Right, the ML-estimated tensile modulus of Ca2 Co1 Mo1 O6 is 150 GPa. ML-estimated Young's modulus of LuB6 is 160 gigapascals at RT.